Learned estimates of DFT results for possibly hypothetical materials (not first-principles results).

A dilute Si impurity in body-centered cubic niobium metal was studied in ML-DFT-r2SCAN, where its solution enthalpy referenced to the pure solute element equals -1.10 eV.
Within ML-HSE06 with spin–orbit coupling, the interface of InGaP (31.25% In) with AlSbP (50% P), coherently strained to (001)-oriented GaAs (remark: this method failed a lab check) is found to have a CBO (AlSb0.5P0.5 relative to In0.3125Ga0.6875P) of -0.27 eV.
LaSnTaO6 (P312) (temperature: 300) was studied in ML-DFT-r2SCAN, where its mean κ_lat at 300 K with no phonon–isotope scattering (r2SCAN phonon BTE) equals 5.2 W/m·K.
Within ML-DFT-r2SCAN, a (100)-oriented surface of C6MoSb2Ti8 (Pc, #7) is found to have an E_surf of 0.71 J m-2.
Within ML-DFT-r2SCAN, amorphous SiO2/HfO2 with an oxide layer of 75% Ba and 25% Pa (remark: a learned potential made the glass; this method failed a lab check; the HfO2 is largely crystalline) is found to have a ΔVth of -1.038 V.
Within ML-DFT-r2SCAN, Ba18NiO36P6V2 (Fmmm, #69) is found to have a total (electronic + ionic) dielectric constant of 18.4.
CdBr2(0001) [4H polytype]/RbF(100) was studied in ML-r2SCAN+rVV10 with HSE06 band edges, where its VBO (CdBr2 relative to RbF) equals -0.40 eV.
Within ML-DFT-r2SCAN, BaC3Mg2Y2 (P2/m, #10) is found to have a ρ(300 K) of 46.0 μΩ cm.
Within ML-HSE06 with spin–orbit coupling, the interface of SiGe (18.75% Ge) with Si0.28125Ge0.59375Sn0.125, coherently strained to (001)-oriented Si (remark: this method failed a lab check) is found to have a VBO (Si0.8125Ge0.1875 relative to Si0.28125Ge0.59375Sn0.125) of -0.85 eV.
amorphous Si58La30Al12 oxide was studied in ML-DFT-r2SCAN (remark: a learned potential made the glass), where its energy of formation equals -3.20 eV/atom.
a Mo2N contact to ZnO(10-10) was studied in ML-DFT-r2SCAN, where its interface energy E_int equals 1.09 J m-2.
a-Nb–Ta–Sb–Se (26 at.% Nb, 7 at.% Ta, 15 at.% Sb and 52 at.% Se) was studied in ML-r2SCAN+rVV10 (remark: a learned potential made the glass), where its Young's modulus of elasticity equals 46.9 GPa.